Estimates, from a fitted model

# ML-estimated bulk modulus [GPa]; ML-estimated Debye temperature [kelvin]; ML-estimated shear modulus [gigapascals]; ML-estimated formation enthalpy [eV/atom]; ML-estimated polycrystalline Young's modulus [GPa]
Cd1 O7 Si2 Sr2: 100 444 45.1 -3.03 115
N2 Rh1: 306 692 187 0.20 450
Ba2Nd0.85La0.15NbCe0.018Te6.036: 40.2 168 18.1 -1.36 47.0
As2 Sr1: 41.6 243 24.1 -0.82 59
F1 K3 O1 S3 W1: 19.3 190 10.1 -1.76 25.1
Mn1 Ni2: 149 426 78 -0.13 201
Ta3.87Ge0.13: 206 264 73 -0.07 199
Cr1 H1 S1: 34.6 337 26.7 -0.47 67
Pd2 Rb1: 70 191 23.7 -0.10 64
In1 Mo2 Na1 O6: 159 483 69 -2.01 178
Ga1 Rb5 Ta2: 10.0 95.2 3.99 0.20 10.3
H1 Ni3 O12 Sr4: 106 394 43.2 -1.86 111
B12 Si3 Sr5 Tm1: 99 535 74 -0.50 174
Ba2Lu2O5: 105 305 49.8 -3.47 131
NaCa3Sc3Ge3S14: 51 319 23.0 -1.55 60
Hf0.035Pt0.841Ru1.914W0.21: 301 397 142 -0.10 377
Ge2 La2 Sn1: 64 246 33.6 -0.83 88
Eu1 Ni4 S1: 120 309 54 -0.57 139
S12 Tb1: 13.4 194 8.2 -0.42 20.5
Ca1 O3 Sr2: 97 475 64 -3.15 157
Ca3 O12 Sr1 Ti4: 174 614 106 -3.46 257
Ce1 Sb3: 59 210 32.9 -0.75 85
RbP3: 12.9 187 7.7 -0.33 19.2
Nd2 O5 Pb1: 135 345 54 -2.76 142